crystal; symmetry; functional; result
Sr3Al2O6; R32; ML-r2SCAN; rigidity modulus 43.9 GPa
MgGa2SnN4; I-42m; ML-HSE06; estimated bandgap energy 2.43 eV
Au(001) on a BaO-terminated BaTiO3(001) substrate; -; ML-r²SCAN+rVV10 with HSE06 band edges; Schottky barrier Φn 2.46 eV
Ag4HfTe4; #121; ML-r²SCAN+rVV10; CBM effective mass 0.76 m0